monoclinic Li₂AgSiO₄ (100) surface (C2/c), from the bulk band edges; ML-HSE; valence band maximum below the vacuum level: 6.55 eV
monoclinic MnAlO(PO₄) (P2₁/c); ML-r2SCAN+U; effective mass of electrons: 0.51 mₑ
triclinic YbP₃O₉·5H₂O (P1̄); ML-r2SCAN+rVV10; shear modulus: 21.0 GPa
Pd₃Ta/amorphous Al₂O₃, with 2 interfacial O atoms per nm²; ML-r²SCAN (remark: a learned potential made the glass); unrelaxed work of separation: 2.09 J/m²
Ir(001) in contact with TiAl-terminated Ti₃AlN(001); ML-r2SCAN+rVV10 (remark: this method failed a lab check); work of separation: 5.65 J/m²
InCu5Hg2I8F4 (C2/c); ML-r²SCAN; optical dielectric constant calculated with r2SCAN: 5.51
Ga₂AsP(100) [zincblende (110)]/orthorhombic BiVO₄(010) interface; ML-r2SCAN+rVV10 (remark: this method failed a lab check); work of separation: 0.65 J/m²
monoclinic calcium metaniobate (CaNb₂O₆) (P2₁/c), (111̄)-oriented surface, from the bulk band edges; ML-HSE; valence band maximum below the vacuum level: 7.95 eV
rhombohedral La₃AlO₆ (213̄1) surface (R3̄); ML-r2SCAN+rVV10; valence band maximum below the vacuum level: 4.62 eV
orthorhombic LiAlSi₂As₄ (Pmn2₁), temp. 300 K; ML-r2SCAN+rVV10; κ_L (isotopically pure): 23.3 W/m·K
tetragonal TaTi₅Mn₃Mo₄Au (I4̄m2), migration of the tantalum interstitial, path: the easiest; ML-r2SCAN on a learned potential's paths; migration energy barrier: 0.67 eV
non-crystalline Si₀.₇₇Al₀.₁Ge₀.₀₉La₀.₀₄O₁.₉₃; ML-r2SCAN+rVV10 (remark: a learned potential made the glass); formation energy: -2.91 eV atom⁻¹
Re(0001) in contact with ZnO(112̄0); ML-r2SCAN+rVV10 with HSE06 band edges; Schottky barrier height for electrons: -0.01 eV
tetragonal BaY₂ZnSe₅ (I4/mcm), copper substituting for zinc, in the growth environment that most promotes this defect; ML-r2SCAN with HSE06 band edges (remark: further charges may be stable); defect formation enthalpy with the Fermi energy at midgap: -0.10 eV
NH6AsO4 (I-42d); ML-r²SCAN; formation energy per atom: -0.95 eV atom⁻¹
cubic Sc₂OsIr (Fm3̄m); ML-r²SCAN; shear modulus: 84 GPa
orthorhombic RbV₂O₅ (010) surface (Pmmn), from the bulk band edges; ML-HSE; valence band maximum below the vacuum level: 4.80 eV
Ti₅Al₂C₃(0001) on top of BaSnO₃(110); ML-r2SCAN+rVV10 with HSE06 band edges (remark: this method failed a lab check); Schottky barrier height for electrons: -0.73 eV
cubic Ta₃Al (Pm3̄n), Al–Ta antisite pair, charge: 0; ML-r²SCAN; total energy change on exchanging the positions of two nearby atoms: -0.06 eV
monoclinic Na₂La₂PtO₆ (C2); ML-HSE; predicted band gap: 3.81 eV
amorphous SiO₂/HfO₂ stack with an oxide layer whose cations are 75% barium and 25% calcium; ML-r²SCAN (remark: a learned potential made the glass; this method failed a lab check; the HfO2 is largely crystalline); ΔVt: -1.278 V
SrTiO3/NaTa0.5Sb0.5O3 on NaTa0.5Sb0.5O3(001); an ML model of a dielectric-dependent hybrid+SOC (remark: this method failed a lab check); valence band offset ΔE_v (positive if lower in NaTa₀.₅Sb₀.₅O₃): 1.07 eV
non-crystalline GaAlOxNy (Ga:Al = 69:31, O:N = 64:36); ML-r²SCAN (remark: a learned potential made the glass); formation energy: -1.89 eV atom⁻¹
Al₀.₆₈₇₅Ga₀.₃₁₂₅As₀.₃₁₂₅Sb₀.₆₈₇₅/InGaSb (25% In) heterostructure on AlSb(110); ML-HSE06+SOC (remark: this method failed a lab check); conduction band offset ΔE_c (positive if lower in Al₀.₆₈₇₅Ga₀.₃₁₂₅As₀.₃₁₂₅Sb₀.₆₈₇₅): -0.29 eV
monoclinic ordered Hf₁.₅Ti₀.₅As (C2/m); ML-r²SCAN; formation energy per atom: -0.89 eV atom⁻¹
K8SnGe3As8 (Ibam); ML-r2SCAN+rVV10; effective mass of a hole (m*_h): 1.81 mₑ
monoclinic Ag₃In₈Ga (C2); ML-r²SCAN; predicted band gap: 0.00 eV
Cr3Pb (P63/mmc), (10-10) surface; ML-r²SCAN; work function φ: 4.31 eV
tetragonal MnPt₉Al₂ (111) surface (P4/mmm); ML-r²SCAN; γ_surf: 1.97 J/m²
monoclinic Cd₂ZrTe₃ (201̄) surface (C2/m); ML-r2SCAN+rVV10; γ_surf: 0.35 J/m²
amorphous Ge61Ga39 oxide; ML-r2SCAN+rVV10 (remark: a learned potential made the glass); formation energy: -1.79 eV atom⁻¹
tetragonal CaCd₂Sb₂ (P4₂/nmc), temperature: 300; ML-r²SCAN; Tr(κ_L)/3 of the isotopically pure material at 300 K (BTE, r2SCAN functional): 0.97 W/m·K